Machine-learning estimates, not calculations

| Crystal | Theory | Remark | Result |
|---|---|---|---|
| interface between V (110) and Sr-terminated SrSnO3 (010) | ML-r²SCAN+rVV10 | this method failed a lab check: a work of adhesion's change between two substrates | separation work 1.6 J/m² |
| R-3m PtCoO2 (0001) on a P-3m1 Ag2F (10-10) substrate | ML-r²SCAN+rVV10 | - | ideal work of separation (W_sep) 2.9 J/m² |
| Fm-3m Pt (110) on a P4/nmm PrOCl (001) substrate | ML-r²SCAN+rVV10 | this method failed a lab check: work of separation | ideal work of separation (W_sep) 0.9 J/m² |
| Fm-3m Au (111) on a Pmmn Cu3Al (001) substrate | ML-r²SCAN+rVV10 | - | ideal work of separation (W_sep) 2.7 J/m² |
| Pmmn Cu3Al (001) on a P4/mmm TlAlF4 (001) substrate | ML-r²SCAN+rVV10 | this method failed a lab check: work of separation | ideal work of separation (W_sep) 0.4 J/m² |
| Fm-3m PtSn2 (111) on a Fm-3m Ir (100) substrate | ML-r²SCAN+rVV10 | - | ideal work of separation (W_sep) 3 J/m² |
| F-43m BAs (111)A on a Fm-3m CaF2 (111) substrate | ML-r²SCAN+rVV10 | - | ideal work of separation (W_sep) 0.4 J/m² |
| I4/mcm Pt3Ge (112) on a Pm-3m ScPt3 (110) substrate | ML-r²SCAN+rVV10 | - | ideal work of separation (W_sep) 3.8 J/m² |
| I4/mmm NbPd3 (112) on an I4/mcm Zr2Ni (101) substrate | ML-r²SCAN+rVV10 | - | ideal work of separation (W_sep) 3.9 J/m² |
| F-43m BeTe (111)B on a C2/m BiSe2 (10-1) substrate | ML-r²SCAN+rVV10 | - | ideal work of separation (W_sep) 0.7 J/m² |
| Fm-3m CoSi2 (110) on an I4_1/amd Sn (100) substrate | ML-r²SCAN+rVV10 | - | ideal work of separation (W_sep) 1.7 J/m² |
| Fm-3m Cu (110) on a Fd-3m LuIr2 (110) substrate | ML-r²SCAN+rVV10 | - | ideal work of separation (W_sep) 3.9 J/m² |